Estimates from a network trained on simulations for real and hypothetical materials (not simulated directly):

crystal  symmetry  functional  log moment slope with log volume
VMn4In  C2/m, #12  ML-r2SCAN  0.74
EuPdIn  Pmn21  ML-r2SCAN  -0.01
CeAgSn  Pnma  ML-r2SCAN  0.15
Rh2RuO6  P42/mnm  ML-r2SCAN  3.84
Zr2VZn  P4/mmm, #123  ML-r2SCAN  0.92
HfCo2Te4Pd  C2/m, #12  ML-r²SCAN+rVV10  1.05
Sc2FeCoPt2In2  P-4m2  ML-r2SCAN  0.77
Se14H14CoP8O2  P21/c, #14  ML-r²SCAN+rVV10  0.00
Ir2N  Fddd, #70  ML-r2SCAN  5.10
MoRuAs  P-62m, #189  ML-r2SCAN  5.05
ZrNi2Ir2  P-3m1, #164  ML-r2SCAN  4.83
TiMnCu4Zn2  P4/mmm, #123  ML-r2SCAN  0.58